| formula | space group | system | method | remark | result |
|---|---|---|---|---|---|
| Rb$_{4}$HfS$_{4}$ | I$\bar{4}$2m | (001) slab | ML-r2SCAN+rVV10 | - | valence band maximum below the vacuum level 4.17 eV |
| Ni$_{4}$Cu$_{7}$Au | P1 | - | ML-r2SCAN+rVV10 | - | formation energy per atom 0.05 eV/atom |
| amorphous Hf62B30Zr8 oxide | - | - | ML-r2SCAN with HSE06's shift | a learned potential made the glass; this method failed a lab check | estimated Tauc optical gap 5.56 eV |
| InSe(0001) (P6$_{3}$/mmc) covered by NdSe(100) (Fm$\bar{3}$m) | - | - | ML-r2SCAN+rVV10 | this method failed a lab check | work of interfacial separation 0.76 J/m² |
| SiO$_{2}$–Mo$_{3}$Ca interface | - | - | ML-r2SCAN | a learned potential made the glass; this method failed a lab check | metal gate effective work function 3.08 eV |
| a-(La$_{2}$O$_{3}$)$_{0.379}$(SiO$_{2}$)$_{0.621}$ | - | - | an ML model of a learned potential | - | density ρ 4.79 g/cm3 |
| amorphous Ir57Si26La17 oxynitride with 45% N | - | - | ML-r2SCAN | a learned potential made the glass | static dielectric constant 18.1 |
| LiBe$_{2}$InTe$_{4}$ | I$\bar{4}$ | (103) slab | ML-r2SCAN | - | surface energy per unit area 0.46 J/m² |
| TlPbO$_{2}$Br | P2$_{1}$/m | neutral V$_{\mathrm{O}}$, in the oxygen-rich limit | ML-r2SCAN | - | defect formation energy 2.06 eV |
| CaTe(100) (Fm$\bar{3}$m) covered by Hf$_{3}$Ge$_{2}$(110) (P4/mbm) | - | - | ML-r2SCAN+rVV10 | this method failed a lab check | work of interfacial separation 1.29 J/m² |
| PbSnF$_{6}$ | Cmme | - | ML-r2SCAN | - | electron band mass 0.83 m_e |
| Ba$_{4}$GdTc$_{3}$O$_{12}$ | C2/m | neutral V$_{\mathrm{O}}$, in the oxygen-rich limit | ML-r2SCAN | - | defect formation energy 4.44 eV |
| Na dissolved in Al at 900 K | - | - | ML-r2SCAN | - | free energy change per solute atom on segregation from the bulk to grain boundaries -0.76 eV |
| a-Si$_{0.55}$B$_{0.36}$La$_{0.09}$O$_{0.96}$N$_{0.54}$ | - | - | ML-r2SCAN+rVV10 | a learned potential made the glass | density ρ 2.84 g/cm3 |
| In(101)–orthorhombic perovskite-type LaScO$_{3}$(100) interface | - | - | ML-r2SCAN+rVV10 | this method failed a lab check | work of separation (WoS) 0.78 J/m² |
| Ni6CdSnN2 | Fm-3m | (311) surface | ML-r2SCAN | - | surface energy per unit area 1.41 J/m² |
| K$_{5}$NdO$_{4}$ | P2$_{1}$/c | - | ML-HSE06 | 4f levels left out | estimated band gap 3.25 eV |
| La2TiO5 | Pnma | N on O's site | ML-r2SCAN with HSE06 band edges | further charges may be stable | acceptor ionization energy (0/-) 2.00 eV |
| wakefieldite (yttrium vanadate) | - | Fe$_{\mathrm{V}}$ | ML-HSE06 | further charges may be stable | acceptor ionization energy (0/-) 2.18 eV |
| junction between Zn$_{0.1875}$Mg$_{0.8125}$S and In$_{0.4375}$Al$_{0.125}$Ga$_{0.4375}$As, strained to MgS (001) | - | - | ML-HSE06 + SOC | this method failed a lab check | conduction-band offset (In$_{0.4375}$Al$_{0.125}$Ga$_{0.4375}$As minus Zn$_{0.1875}$Mg$_{0.8125}$S) -0.66 eV |
| PdAs$_{2}$(100) (Pa$\bar{3}$) on a Cu$_{2}$CdGeTe$_{4}$(001) (I$\bar{4}$2m) substrate | - | - | ML-r2SCAN+rVV10 with HSE06 band edges | this method failed a lab check | Schottky barrier height for electrons 0.22 eV |
| ScGa$_{3}$(BO$_{3}$)$_{4}$ | R32 | - | ML-HSE06 | - | estimated band gap 6.62 eV |
| Sr dissolved in Ni at 500 K | - | - | ML-r2SCAN | - | free energy change per solute atom on segregation from the bulk to grain boundaries -2.21 eV |
| calcium gallium sulfide (CaGa$_{2}$S$_{4}$) | Fddd | Sr$_{\mathrm{Ca}}$ | ML-HSE06 | further charges may be stable | acceptor ionization energy (0/-) 3.89 eV |